Within ML-r2SCAN+rVV10, the NiAl(110)/Sc-ended aluminium diboride-type ScB₂(0001) interface (remark: this method failed a lab check) is found to have a work of separation (WoS) of 3.33 J/m^2.